Estimates for ideal, clean interfaces

Li2CN2 (101) (I4/mmm) on La2SiO5 (10-1) (P21/c)
functional: ML-predicted r²SCAN+rVV10
work of separation per unit area: 0.93 J/m²

Immm RbO(011) on R-3c Al6Ge5(10-11)
functional: ML-predicted r²SCAN+rVV10
work of separation per unit area: 0.67 J/m²

PtTe2 (0001) (P-3m1) on AlF3 (01-12) (R-3c)
functional: ML-predicted r²SCAN+rVV10
remark: this method failed a lab check: work of separation
work of separation per unit area: 0.21 J/m²

ScAl3N4 (010) (Cm) [wurtzite (11-20)] on MgMoN2 (0001) (P63/mmc)
functional: ML-predicted r²SCAN+rVV10
work of separation per unit area: 2.24 J/m²

Sr2PdO3 (001) (Immm) on RbTmS2 (10-14) (R-3m)
functional: ML-predicted r²SCAN+rVV10
work of separation per unit area: 0.8 J/m²

Fm-3m ThSe(100) on Pnma HfSi(110)
functional: ML-predicted r²SCAN+rVV10
work of separation per unit area: 1.65 J/m²

Pnma TiSi(110) on Pnnm RuP2(010)
functional: ML-predicted r²SCAN+rVV10
remark: this method failed a lab check: work of separation
work of separation per unit area: 2.63 J/m²

I4/mcm Ta5Si3(101) on R-3m B13C2(0001)
functional: ML-predicted r²SCAN+rVV10
work of separation per unit area: 4.38 J/m²

HfSi2 (010) (Cmcm) on YSe (100) (Fm-3m)
functional: ML-predicted r²SCAN+rVV10
work of separation per unit area: 1.99 J/m²

Ta2Ni (110) (I4/mcm) on CaO (100) (Fm-3m)
functional: ML-predicted r²SCAN+rVV10
remark: this method failed a lab check: work of separation
work of separation per unit area: 1.51 J/m²

Lu (10-11) (P63/mmc) on Nb2GaC (10-10) (P63/mmc)
functional: ML-predicted r²SCAN+rVV10
work of separation per unit area: 2.74 J/m²

BaPd (010) (Cmcm) on AgBr (100) (Fm-3m)
functional: ML-predicted r²SCAN+rVV10
remark: this method failed a lab check: work of separation
work of separation per unit area: 1.25 J/m²

Pm-3m LuMg(110) on P-6m2 WC(11-20)
functional: ML-predicted r²SCAN+rVV10
work of separation per unit area: 4.15 J/m²

BaAg5 (10-10) (P6/mmm) on RbNdSe2 (0001) (R-3m)
functional: ML-predicted r²SCAN+rVV10
remark: this method failed a lab check: work of separation
work of separation per unit area: 0.46 J/m²

KN3 (112) (I4/mcm) on LiBr (100) (Fm-3m)
functional: ML-predicted r²SCAN+rVV10
work of separation per unit area: 0.31 J/m²

SrRuO3 (100) (Pnma) on ZrCoBi (110) (F-43m)
functional: ML-predicted r²SCAN+rVV10
remark: this method failed a lab check: work of separation
work of separation per unit area: 2.15 J/m²